Properties predicted by machine learning for possibly hypothetical materials:

Calculations on Pa-3 RuSe2(100) on I-42d CuGaSe2(101) with ML-r2SCAN+rVV10 with HSE06 band edges yield a valence-band offset (RuSe2 minus CuGaSe2) of -0.44 eV.
Calculations on monoclinic LaNbO4 (110) with a cubic CaF2 (111) overlayer with ML-r2SCAN+rVV10 with HSE06 band edges yield a valence-band offset (CaF2 minus LaNbO4) of -3.15 eV.
Calculations on cubic MgO (100) with a rhombohedral InSe (0001) overlayer with ML-r2SCAN+rVV10 with HSE06 band edges yield a valence-band offset (InSe minus MgO) of 0.79 eV.
Calculations on Fm-3m SnTe(110) on Pmn21 Ag3PS4(010) with ML-r2SCAN+rVV10 with HSE06 band edges yield a valence-band offset (SnTe minus Ag3PS4) of 1.47 eV.
With ML-r2SCAN+rVV10 with HSE06 band edges, we obtain for F-43m TiCoSb(110) on Pnma Ba3GeO(010), fit 2 a valence-band offset (TiCoSb minus Ba3GeO) of -0.67 eV.
Calculations on P21/c NdSe2(100) on I4/mmm Sr2ZnN2(001) with ML-r2SCAN+rVV10 with HSE06 band edges (remark: 4f levels left out) yield a valence-band offset (NdSe2 minus Sr2ZnN2) of -0.48 eV.
With ML-r2SCAN+rVV10 with HSE06 band edges, we obtain for I4/mmm Ba2ZnN2(001) on P43212 Cu2S(102) a valence-band offset (Ba2ZnN2 minus Cu2S) of 0.71 eV.
Calculations on cubic MgS (100) with an orthorhombic CdP2 (100) overlayer with ML-r2SCAN+rVV10 with HSE06 band edges yield a valence-band offset (CdP2 minus MgS) of 1.30 eV.
Calculations on Cmcm BaZnOS(010) on P-1 Ca2V2O7(001) with ML-r2SCAN+rVV10 with HSE06 band edges yield a valence-band offset (BaZnOS minus Ca2V2O7) of 1.97 eV.
Calculations on tetragonal Cu2ZnSnS4 (100) with a cubic BeSe (110) overlayer with ML-r2SCAN+rVV10 with HSE06 band edges yield a valence-band offset (BeSe minus Cu2ZnSnS4) of -0.44 eV.
Calculations on orthorhombic Ag5SbS4 (110) with an InSe (0001) [P-6m2] overlayer with ML-r2SCAN+rVV10 with HSE06 band edges yield a valence-band offset (InSe minus Ag5SbS4) of 0.26 eV.
With ML-r2SCAN+rVV10 with HSE06 band edges, we obtain for I4/mmm SrO2(001) on Fm-3m LiI(111), fit 2 a valence-band offset (SrO2 minus LiI) of -0.89 eV.
Calculations on cubic Tl2PtCl6 (111) with a cubic SiGe (110) overlayer with ML-r2SCAN+rVV10 with HSE06 band edges yield a valence-band offset (SiGe minus Tl2PtCl6) of 1.80 eV.
With ML-r2SCAN+rVV10 with HSE06 band edges, we obtain for Pna21 CdP2(010) on Ima2 Ca2Al2O5(010) a valence-band offset (CdP2 minus Ca2Al2O5) of 2.42 eV.
With ML-r2SCAN+rVV10 with HSE06 band edges, we obtain for hexagonal MoSe2 (0001) with a monoclinic LaNbO4 (010) overlayer a valence-band offset (LaNbO4 minus MoSe2) of -2.57 eV.
With ML-r2SCAN+rVV10 with HSE06 band edges, we obtain for P-3m1 CaO2H2(0001) on P-3m1 Mg3Sb2(0001) a valence-band offset (CaO2H2 minus Mg3Sb2) of -4.94 eV.
Calculations on cubic CdSe (110) with a cubic RbH (110) overlayer with ML-r2SCAN+rVV10 with HSE06 band edges yield a valence-band offset (RbH minus CdSe) of -0.92 eV.
With ML-r2SCAN+rVV10 with HSE06 band edges, we obtain for monoclinic InGa3N4 (010) [wurtzite (11-20)] with a cubic BP (111)B overlayer a valence-band offset (BP minus InGa3N4) of 1.40 eV.
Calculations on Pnnm In4Se3(010) on Pnma MoO3(100) with ML-r2SCAN+rVV10 with HSE06 band edges yield a valence-band offset (In4Se3 minus MoO3) of 2.95 eV.
With ML-r2SCAN+rVV10 with HSE06 band edges, we obtain for rhombohedral AgScO2 (0001) with a cubic NaF (100) overlayer a valence-band offset (NaF minus AgScO2) of -4.44 eV.
With ML-r2SCAN+rVV10 with HSE06 band edges, we obtain for tetragonal AlInP2 (112) [zincblende (110)] with a rhombohedral CdCN2 (11-20) overlayer a valence-band offset (CdCN2 minus AlInP2) of -0.93 eV.
Calculations on tetragonal AlGaAs2 (100) [zincblende (110)] with a cubic CdTe (110) overlayer, coincidence cell 2 with ML-r2SCAN+rVV10 with HSE06 band edges yield a valence-band offset (CdTe minus AlGaAs2) of -0.25 eV.
With ML-r2SCAN+rVV10 with HSE06 band edges, we obtain for Fddd Sc2S3(111) on Pm-3m PbTiO3(100), fit 2 a valence-band offset (Sc2S3 minus PbTiO3) of 0.95 eV.
With ML-r2SCAN+rVV10 with HSE06 band edges, we obtain for tetragonal Si3Ge (112) [diamond structure (110)] with a cubic RbGeI3 (110) overlayer a valence-band offset (RbGeI3 minus Si3Ge) of 0.51 eV.